The (130) surface of Mg2ScAlO5 (Cmcm) (from the bulk band edges) was studied in ML-DFT-r2SCAN, where its VBM depth below vacuum equals 5.49 eV.
Within ML-DFT-HSE06, the (1 0 0) surface plane of Ag2CuTaTe4 (#111) (from the bulk band edges) is found to have a VBM depth below vacuum of 4.61 eV.
The (001) surface of CaTiF5 (C2/c) (from the bulk band edges) was studied in ML-r2SCAN+U, where its VBM depth below vacuum equals 5.75 eV.
The (10-1) surface of Cs2RbCo(CP)6 (P21/c) (from the bulk band edges) was studied in ML-DFT-r2SCAN, where its VBM depth below vacuum equals 5.30 eV.
The (0001) surface of HgAsP (P3m1) (from the bulk band edges) was studied in ML-DFT-r2SCAN, where its VBM depth below vacuum equals 4.90 eV.
The (121) facet of CaBa$_{3}$Cs$_{4}$I$_{3}$Cl$_{9}$ (No. 81) (from the bulk band edges) was studied in ML-DFT-HSE06, where its VBM depth below vacuum equals 6.62 eV.
Within ML-DFT-HSE06, the (11-20) facet of MgCd$_{7}$O$_{8}$ (magnesium cadmium oxide) (No. 156) (from the bulk band edges) is found to have a VBM depth below vacuum of 6.55 eV.
The (001) facet of Ca$_{2}$NaClO$_{6}$ (No. 14) (from the bulk band edges) was studied in ML-DFT-HSE06, where its VBM depth below vacuum equals 5.52 eV.
The (10-11) facet of SrCa$_{2}$As$_{2}$ (strontium calcium arsenide) (No. 164) (from the bulk band edges) was studied in ML-DFT-HSE06, where its VBM depth below vacuum equals 3.61 eV.
Within ML-DFT-r2SCAN, the (101) surface of Th2N2Te (I4/mmm) (from the bulk band edges) is found to have a VBM depth below vacuum of 3.24 eV.
Within ML-DFT-HSE06, the (001) facet of Mn$_{10}$H$_{13}$C$_{5}$SBrO$_{3}$ (No. 25) (from the bulk band edges) is found to have a VBM depth below vacuum of 5.44 eV.
The (010) facet of Sn$_{2}$CrSe$_{4}$O$_{14}$ (No. 14) (from the bulk band edges) was studied in ML-DFT-HSE06, where its VBM depth below vacuum equals 7.72 eV.
Within ML-r2SCAN+U, the (0001) facet of MnSnO$_{3}$ (manganese tin oxide) (No. 148) (from the bulk band edges) is found to have a VBM depth below vacuum of 4.98 eV.
The (012) facet of CoV$_{2}$O$_{6}$ (cobalt vanadium oxide) (No. 38) (from the bulk band edges) was studied in ML-DFT-r2SCAN, where its VBM depth below vacuum equals 7.48 eV.
The (10-1) surface of RbCdCuF5 (P21) (from the bulk band edges) was studied in ML-DFT-HSE06, where its VBM depth below vacuum equals 7.73 eV.
The (210) surface of SrHfSnS4 (Pnma) (from the bulk band edges) was studied in ML-r2SCAN+rVV10, where its VBM depth below vacuum equals 4.82 eV.
Within ML-DFT-r2SCAN, the (11-3) facet of CaBiO$_{5}$P (No. 14) (from the bulk band edges) is found to have a VBM depth below vacuum of 7.09 eV.
Within ML-DFT-HSE06, the (101) facet of LaY$_{7}$In$_{8}$N$_{16}$ (lanthanum yttrium indium nitride) (No. 122) (from the bulk band edges) is found to have a VBM depth below vacuum of 4.46 eV.
Within ML-DFT-HSE06, the (001) facet of Ba$_{5}$N$_{4}$ (barium nitride) (No. 64) (from the bulk band edges) is found to have a VBM depth below vacuum of 1.94 eV.
Within ML-DFT-HSE06, the (001) facet of ZnBe$_{11}$Sb$_{4}$Te$_{10}$ (No. 14) (from the bulk band edges) is found to have a VBM depth below vacuum of 5.05 eV.
The (011) facet of C$_{3}$H$_{7}$N$_{2}$O$_{4}$PS (No. 14) (from the bulk band edges) was studied in ML-DFT-r2SCAN, where its VBM depth below vacuum equals 6.24 eV.
Within ML-DFT-r2SCAN, the (1-10) facet of Y$_{3}$CaO$_{6}$ (yttrium calcium oxide) (No. 2) (from the bulk band edges) is found to have a VBM depth below vacuum of 5.64 eV.
Within ML-DFT-HSE06, the (101) facet of BiSr$_{5}$P$_{2}$F (No. 140) (from the bulk band edges) is found to have a VBM depth below vacuum of 2.87 eV.
The (100) surface of Cs8Ba7CaAs8 (Pnma) (from the bulk band edges) was studied in ML-DFT-HSE06, where its VBM depth below vacuum equals 2.03 eV.